Neural-network predictions for known or invented materials.

ML-DFT-r2SCAN predicts that Na3VO3Se in R3c has a low-frequency dielectric constant of 7.0. ML-r2SCAN+U predicts that the (001) facet of monoclinic SrLaCrTiO6 in #7 has a γ_surf of 1.40 J/m². ML-DFT-r2SCAN predicts that the (010) facet of orthorhombic PrGa2In4 in #62 has a γ_surf of 0.62 J/m². ML-DFT-r2SCAN predicts that Zn4AlTi3Ge4O19F in P-1 has a rigidity modulus of 65 GPa.